Formula & Theory & Remark & Formation energy [eV/atom] \\
\hline
amorphous Ta75Y14Al11 oxide & ML-r2SCAN+rVV10 & a learned potential made the glass & -3.16 \\
glassy In$_{53}$As$_{13}$S$_{34}$ (at.%) & ML-r2SCAN+rVV10 & a learned potential made the glass & -0.41 \\
glassy C$_{56}$N$_{22}$Si$_{22}$ (2.717 g/cm3) & ML-r2SCAN+rVV10 & a learned potential made the glass & 0.02 \\
glassy Ta$_{7}$Sb$_{18}$Se$_{75}$ (at.%) & ML-r2SCAN+rVV10 & a learned potential made the glass & -0.18 \\
glassy Sn$_{8}$Ge$_{28}$As$_{19}$Te$_{45}$ (at.%) & ML-r2SCAN+rVV10 & a learned potential made the glass & 0.04 \\
glassy (SiO$_{2}$)$_{0.548}$(TiO$_{2}$)$_{0.376}$(B$_{2}$O$_{3}$)$_{0.075}$ & ML-r2SCAN+rVV10 & a learned potential made the glass & -3.00 \\
glassy Ta$_{29}$S$_{71}$ (at.%) & ML-r2SCAN+rVV10 & a learned potential made the glass & -0.93 \\
glassy (Y$_{2}$O$_{3}$)$_{0.307}$(Al$_{2}$O$_{3}$)$_{0.268}$(SiO$_{2}$)$_{0.425}$ & ML-r2SCAN+rVV10 & a learned potential made the glass & -3.42 \\
amorphous Ge67Al21B12 & ML-r²SCAN & a learned potential made the glass & 0.07 \\
glassy (SiO$_{2}$)$_{0.857}$(K$_{2}$O)$_{0.097}$(P$_{2}$O$_{5}$)$_{0.046}$ & ML-r2SCAN+rVV10 & a learned potential made the glass & -2.86 \\
glassy Ge$_{21}$Se$_{68}$S$_{11}$ (at.%) & ML-r2SCAN+rVV10 & a learned potential made the glass & -0.11 \\
glassy In$_{2}$O$_{3}$–ZnO–SnO$_{2}$ (26.6 mol% In$_{2}$O$_{3}$, 41.8 mol% ZnO, 31.6 mol% SnO$_{2}$) & ML-r2SCAN+rVV10 & a learned potential made the glass & -1.71 \\
glassy (Nb$_{2}$O$_{5}$)$_{0.34}$(Na$_{2}$O)$_{0.3}$(K$_{2}$O)$_{0.28}$(Li$_{2}$O)$_{0.08}$ & ML-r2SCAN+rVV10 & a learned potential made the glass & -2.49 \\
glassy Ge$_{5}$Sb$_{45}$Te$_{50}$ (at.%) & ML-r2SCAN+rVV10 & a learned potential made the glass & 0.04 \\
glassy (HfO$_{2}$)$_{0.608}$(Ta$_{2}$O$_{5}$)$_{0.266}$(SiO$_{2}$)$_{0.127}$ & ML-r2SCAN+rVV10 & a learned potential made the glass & -3.33 \\
glassy (HfO$_{2}$)$_{0.523}$(Ta$_{2}$O$_{5}$)$_{0.163}$(ZrO$_{2}$)$_{0.314}$ & ML-r2SCAN+rVV10 & a learned potential made the glass & -3.50 \\